W(H) alloy at 600 K by ML-r2SCAN -> Gibbs free energy of grain boundary segregation -1.42 eV
(0001) MoNiP$_{2}$ surface (space group P6$_{3}$/mmc, No. 194) by ML-r2SCAN -> F adsorption energy (r2SCAN) -0.95 eV
(101) thorium(IV) nitride surface (space group Pnma, No. 62), from the bulk band edges by ML-r2SCAN -> IP 3.24 eV
junction between LaLu$_{0.25}$Al$_{0.75}$O$_{3}$ and PbTiO$_{3}$, coherently strained to (001)-oriented BiGaO$_{3}$ by an ML model of a dielectric-dependent hybrid + SOC (remark: this method failed a lab check) -> electron barrier from LaAl$_{0.75}$Lu$_{0.25}$O$_{3}$ into PbTiO$_{3}$ -2.75 eV
crystalline Mo$_{3}$Ta gate on amorphous Al$_{2}$O$_{3}$ by ML-r2SCAN (remark: a learned potential made the glass) -> work of adhesion W$_{ad}$ for rigid separation 2.44 J m⁻²
SrY$_{3}$Zn$_{4}$ (space group P4/mmm, No. 123) by ML-r2SCAN -> E$_{f}$ -0.31 eV per atom
Ge$_{3}$SnSi$_{4}$ (space group P$\bar{4}$3m, No. 215), Pt-on-Ge substitution, in the growth that favours it most by ML-r2SCAN with HSE06 band edges (remark: further charges may be stable) -> midgap formation energy 2.35 eV
Sc$_{3}$AsSe$_{6}$ (space group P$\bar{1}$, No. 2) by ML-r2SCAN+rVV10 -> electron band mass 0.80 m_e
junction between CaTi$_{0.75}$Hf$_{0.25}$O$_{3}$ and PbTiO$_{3}$, coherently strained to (001)-oriented PbTiO$_{3}$ by an ML model of a dielectric-dependent hybrid + SOC (remark: this method failed a lab check) -> hole barrier from CaHf$_{0.25}$Ti$_{0.75}$O$_{3}$ into PbTiO$_{3}$ -1.26 eV
FrTe$_{4}$Ru$_{2}$O$_{4}$ (space group Ibam, No. 72) by ML-HSE06 -> predicted electronic band gap 0.00 eV
(001) C$_{10}$H$_{16}$O$_{5}$ surface (space group P$\bar{1}$, No. 2), from the bulk band edges by ML-HSE06 -> IP 6.27 eV
(001) YCo$_{2}$Sb$_{2}$ surface (space group I4/mmm, No. 139) by ML-r2SCAN -> E$_{surf}$ 0.83 J m⁻²